Estimates, from a fitted model

# ML-estimated volume per atom [Å³]; ML-estimated energy of formation [eV per atom]; ML-estimated Young's modulus [GPa]; ML-estimated coefficient of thermal conductivity [W/(m K)]
CsHSiN₂O₂ 15.50 -1.36 33.2 1.3
CaGePbO₄ (P2₁2₁2₁) 14.90 -2.19 83 1.7
Ba₇YP₂ClO₁₃ 18.27 -3.24 79 1.1
KDyAs₂O₇ (P2₁/c) 15.40 -2.28 72 2.0
Er₄Pd₁₃N₄ 14.50 -0.81 162 10
EuCd9P3Cl11 25.8 -1.19 37.9 0.9
YbCdNi 20.0 -0.35 79 27
Pr₂Tl₂P₂HO₁₀ 14.35 -2.59 75 1.1
As₆Ru₇Ir₄ 14.41 -0.26 225 5.1
KFe2S6 (Immm) 20.8 -0.64 55 3.5
PbH₆P₄ON 14.48 -0.27 24.3 1.5
KSe₃O₆F 15.96 -1.28 36.1 1.1
NiTe4P2H16C14O2 13.69 -0.04 15.3 2.2
Mg₂Pb₂ZnCu₃Se₈ 24.1 -0.64 48.9 0.9
BaPdFeF7 14.36 -2.74 52 1.7
BAsH₉N₃ 10.16 -0.32 17.1 2.4
AgPH₃Se₃N (P2₁/c) 17.75 -0.20 21.0 0.75
CeMgGa₂ (I4₁/amd) 22.2 -0.53 96 7.7
CaCu 25.1 -0.10 37.4 90
KLaZr₆AuCl₁₈ 25.7 -1.99 34.3 1.4
KNiBr₃ 27.5 -1.24 23.0 1.0
Zr₂InN 17.10 -1.20 200 21
SrGaCuP2 20.0 -0.74 107 3.1
Sr₂Ge₄Pd₅ (Cmce) 19.05 -0.71 104 26
Ag₈Bi₀.₀₈Sb₀.₉₂PO 17.54 -0.12 62 11
CsRb2NdF6 22.2 -3.50 34.3 0.9
Pd₃Ru 14.37 0.07 226 63
iodine monofluoride (IF) 25.2 -0.87 18.9 1.2
Li2SbS3 20.5 -0.90 40.8 1.5
Te2AsH7C4O2 13.59 -0.18 16.0 1.8
DyRu₄B 14.59 -0.28 205 13
Zn(ScSe₃)₂ 22.9 -1.25 69 1.6